Hg2Co3Ba5Se10 (P4/nmm) by ML-r2SCAN+rVV10 → interband ε2 (5 eV) 6.75
Hf2Pd9Sn (P4/mmm) by ML-r2SCAN → interband ε2 (5 eV) 8.18
SnLa2Sr2 (P42/mnm) by ML-r2SCAN → interband ε2 (5 eV) 4.12
Ga4Ir5Hf (P4/mmm) by ML-r2SCAN → interband ε2 (5 eV) 9.2